According to an ML model of the study of a defect (r2SCAN, against HSE06's band edges), Sb replacing Ge in trigonal Ge3N4 (P31c, No. 159) (remark: further charges may be stable) has a defect's formation energy in mid-gap, under the growth that favours it of 2.30 eV.